Output of a DFT surrogate for materials that may not exist (not first-principles results).

tetragonal RbAg2TaTe4 [I-42m], 300 K by ML-r2SCAN+rVV10 → median lifetime (heat carriers) 8 ps
monoclinic FePdAsO6 [P2], 300 K by ML-r2SCAN+U → isochoric heat capacity 3.0 MJ/(m³ K)